A fitted model's guesses

P$\bar{6}$m2 WC (10$\bar{1}$0)/Fm$\bar{3}$m PaAs (100) stack; ML-r2SCAN+rVV10; contact potential 2.26 eV
ordered Zr$_{0.5}$Ti$_{0.5}$C [P6$_3$/mmc]; ML-DFT-r2SCAN; interband ε2 (2 eV) 14.9